Estimates for ideal, clean interfaces

{"formula": "orthorhombic CaAg (111) grown on cubic Ge (110)", "xc": "estimated r2SCAN+rVV10", "remark": "this method failed a lab check: work of separation", "interface separation energy [J/m²]": 1.9}
{"formula": "hexagonal MoSe2 (0001) grown on orthorhombic GdScO3 (001)", "xc": "estimated r2SCAN+rVV10", "interface separation energy [J/m²]": 0.4}
{"formula": "Pnma Ir2Si(001) on P2/c GdTaO4(010)", "xc": "estimated r2SCAN+rVV10", "remark": "this method failed a lab check: work of separation", "interface separation energy [J/m²]": 1}
{"formula": "cubic Li (110) grown on monoclinic NdS2 (100)", "xc": "estimated r2SCAN+rVV10", "remark": "this method failed a lab check: work of separation", "interface separation energy [J/m²]": 1.3}
{"formula": "cubic Nb3Sn (100) grown on orthorhombic CaTiO3 (010)", "xc": "estimated r2SCAN+rVV10", "remark": "this method failed a lab check: work of separation", "interface separation energy [J/m²]": 2.8}
{"formula": "tetragonal PdHg (111) grown on orthorhombic Ag3Sn (100)", "xc": "estimated r2SCAN+rVV10", "interface separation energy [J/m²]": 2.1}
{"formula": "cubic TiW (111) [bcc (111)] grown on tetragonal Th2N2Te (103)", "xc": "estimated r2SCAN+rVV10", "remark": "this method failed a lab check: work of separation", "interface separation energy [J/m²]": 2.1}
{"formula": "cubic TbZn (110) grown on cubic ZnS (110)", "xc": "estimated r2SCAN+rVV10", "remark": "this method failed a lab check: work of separation", "interface separation energy [J/m²]": 1.6}